Crystal, Space group, Case, Theory, Result
Ba3SrZn4Br16, No. 88, at 300 K, ML-r2SCAN+rVV10, monoisotopic lattice thermal conductivity 0.4 W/(m K)
Cs2Ba2TiPtS6, No. 8, -, ML-r2SCAN+rVV10, mean κ_lat at 300 K with no phonon–isotope scattering (r2SCAN phonon BTE) 0.6 W/(m K)
Mg7Si2Sb2, No. 35, temperature: 300, ML-DFT (r2SCAN), mean κ_lat at 300 K with no phonon–isotope scattering (r2SCAN phonon BTE) 1.6 W/(m K)
TlRb3Te3, No. 58, temperature: 300, ML-r2SCAN+rVV10, mean κ_lat at 300 K with no phonon–isotope scattering (r2SCAN phonon BTE) 0.3 W/(m K)
MgAl2SnN4, No. 121, at 300 K, ML-DFT (r2SCAN), monoisotopic lattice thermal conductivity 73 W/(m K)
In2Ge2O7, No. 14, -, ML-DFT (r2SCAN), mean κ_lat at 300 K with no phonon–isotope scattering (r2SCAN phonon BTE) 5 W/(m K)
Bi2Ga4S9, P21212, temperature: 300, ML-DFT (r2SCAN), mean κ_lat at 300 K with no phonon–isotope scattering (r2SCAN phonon BTE) 1.2 W/(m K)
SrTa4Cu4NiO16, No. 15, at 300 K, ML-r2SCAN+U, monoisotopic lattice thermal conductivity 4 W/(m K)
Cs4HgAl12Sb6Pd4, No. 217, temperature: 300, ML-DFT (r2SCAN), mean κ_lat at 300 K with no phonon–isotope scattering (r2SCAN phonon BTE) 2.3 W/(m K)
Ga2O2Se, No. 164, temperature: 300, ML-r2SCAN+rVV10, mean κ_lat at 300 K with no phonon–isotope scattering (r2SCAN phonon BTE) 10 W/(m K)
C4H12AlLi, No. 14, temperature: 300, ML-r2SCAN+rVV10, mean κ_lat at 300 K with no phonon–isotope scattering (r2SCAN phonon BTE) 1.3 W/(m K)
Y2CuSnO6, No. 146, at 300 K, ML-r2SCAN+U, monoisotopic lattice thermal conductivity 4 W/(m K)
Ag2GaAsSe2S2, No. 5, -, ML-DFT (r2SCAN), mean κ_lat at 300 K with no phonon–isotope scattering (r2SCAN phonon BTE) 0.5 W/(m K)
CaAs2Se4, P21/c, at 300 K, ML-DFT (r2SCAN), monoisotopic lattice thermal conductivity 0.9 W/(m K)
CaIn2O4, No. 14, at 300 K, ML-DFT (r2SCAN), monoisotopic lattice thermal conductivity 2.3 W/(m K)
Ba2AcPuO6, No. 12, at 300 K, ML-r2SCAN+U, monoisotopic lattice thermal conductivity 1.5 W/(m K)
ZnGaPS, No. 160, at 300 K, ML-DFT (r2SCAN), monoisotopic lattice thermal conductivity 33 W/(m K)
Al2CO, No. 33, at 300 K, ML-DFT (r2SCAN), monoisotopic lattice thermal conductivity 30 W/(m K)
Bi2Po2Se, No. 166, at 300 K, ML-r2SCAN+rVV10, monoisotopic lattice thermal conductivity 1.5 W/(m K)
Sr6Y2Sn2S2O19, No. 9, temperature: 300, ML-DFT (r2SCAN), mean κ_lat at 300 K with no phonon–isotope scattering (r2SCAN phonon BTE) 1.1 W/(m K)
CsAsSe3, No. 152, -, ML-r2SCAN+rVV10, mean κ_lat at 300 K with no phonon–isotope scattering (r2SCAN phonon BTE) 0.4 W/(m K)
Hf2Ni2AlBi, I-42d, at 300 K, ML-DFT (r2SCAN), monoisotopic lattice thermal conductivity 10 W/(m K)
InTeO4, No. 15, at 300 K, ML-r2SCAN+U, monoisotopic lattice thermal conductivity 3 W/(m K)
Y2O2Te, No. 139, temperature: 300, ML-DFT (r2SCAN), mean κ_lat at 300 K with no phonon–isotope scattering (r2SCAN phonon BTE) 7 W/(m K)
Cu2(AsO4)(OH), No. 14, at 300 K, ML-DFT (r2SCAN), monoisotopic lattice thermal conductivity 2.3 W/(m K)
AgCd2BS4, No. 121, -, ML-DFT (r2SCAN), mean κ_lat at 300 K with no phonon–isotope scattering (r2SCAN phonon BTE) 2.0 W/(m K)
AcLaZr2S2O5, Cmmm, temperature: 300, ML-DFT (r2SCAN), mean κ_lat at 300 K with no phonon–isotope scattering (r2SCAN phonon BTE) 6 W/(m K)
Ca2AlGeP, No. 11, at 300 K, ML-r2SCAN+rVV10, monoisotopic lattice thermal conductivity 2.8 W/(m K)
NaLaO2, No. 59, at 300 K, ML-r2SCAN+U, monoisotopic lattice thermal conductivity 4 W/(m K)
RaZnH4, No. 63, at 300 K, ML-DFT (r2SCAN), monoisotopic lattice thermal conductivity 2.2 W/(m K)
BaHf(BO3)2, No. 148, at 300 K, ML-DFT (r2SCAN), monoisotopic lattice thermal conductivity 2.4 W/(m K)
Ca2ZnO3, No. 36, at 300 K, ML-DFT (r2SCAN), monoisotopic lattice thermal conductivity 11 W/(m K)